Machine-learning estimates for possibly hypothetical materials.

Calculations on Pt4Zr3Sb4 [I-42m] with ML-DFT-r2SCAN yield an estimated least direct gap slope with log volume of -1.74 eV.

Calculations on TiH18C11ClO11F4 [P-1] with ML-r²SCAN+rVV10 yield an estimated least direct gap slope with log volume of 0.44 eV.

With ML-r²SCAN+U, we obtain for SrGa2O10P2 [Fdd2] an estimated least direct gap slope with log volume of -2.94 eV.

Calculations on Pd2NaKSi4O12 [C2/m] with ML-r²SCAN+U yield an estimated least direct gap slope with log volume of -0.49 eV.

Calculations on Ca2GeB2PtO9 [P-1] with ML-DFT-r2SCAN yield an estimated least direct gap slope with log volume of -2.81 eV.

With ML-DFT-r2SCAN, we obtain for Ag3O8Cr2 [P21/c] an estimated least direct gap slope with log volume of 0.36 eV.

Calculations on WLa2O6 [P321] with ML-DFT-r2SCAN yield an estimated least direct gap slope with log volume of -0.36 eV.

With ML-r²SCAN+rVV10, we obtain for NbAg3S4 [Pmn21] an estimated least direct gap slope with log volume of 0.94 eV.

Calculations on BiCuGaInHf2Se6 [R3] with ML-DFT-r2SCAN yield an estimated least direct gap slope with log volume of 2.76 eV.

With ML-DFT-r2SCAN, we obtain for CuNb3Li2O9 [C2/m] an estimated least direct gap slope with log volume of 0.46 eV.

Calculations on MoCaSr2O6 [Fm-3m] with ML-DFT-r2SCAN yield an estimated least direct gap slope with log volume of -1.47 eV.

With ML-DFT-r2SCAN, we obtain for Nd4O4Se3 [Amm2] (remark: 4f levels left out) an estimated least direct gap slope with log volume of -1.27 eV.

Calculations on HfErSbO6 [P-31c] with ML-DFT-r2SCAN (remark: 4f levels left out) yield an estimated least direct gap slope with log volume of -5.85 eV.

With ML-DFT-r2SCAN, we obtain for IrTaP3O12 [P1] an estimated least direct gap slope with log volume of -0.28 eV.

Calculations on W10Ag6O33 [P-1] with ML-DFT-r2SCAN yield an estimated least direct gap slope with log volume of 3.59 eV.

Calculations on Sr3SnSe4 [Pmm2] with ML-r²SCAN+rVV10 yield an estimated least direct gap slope with log volume of 2.63 eV.

With ML-r²SCAN+rVV10, we obtain for chromium trisulfide [P21/c] an estimated least direct gap slope with log volume of 1.42 eV.

Calculations on TaSr2N3 [Cmcm] with ML-DFT-r2SCAN yield an estimated least direct gap slope with log volume of 0.66 eV.

With ML-r²SCAN+rVV10, we obtain for H7C10I3O3 [C2/c] an estimated least direct gap slope with log volume of 1.53 eV.

With ML-DFT-r2SCAN, we obtain for Ag3ScP2S8 [P-1] an estimated least direct gap slope with log volume of 0.98 eV.

Calculations on BaSc6Si3B6O24F2 [P3m1] with ML-DFT-r2SCAN yield an estimated least direct gap slope with log volume of -3.61 eV.

With ML-DFT-r2SCAN, we obtain for Ag3Cu2Ga9O20 [P4/mnc] an estimated least direct gap slope with log volume of -1.32 eV.

With ML-DFT-r2SCAN, we obtain for Pb2ZrTiO6 [R3m] an estimated least direct gap slope with log volume of 1.30 eV.

Calculations on PdCs2TeO6 [P-3m1] with ML-DFT-r2SCAN yield an estimated least direct gap slope with log volume of -0.51 eV.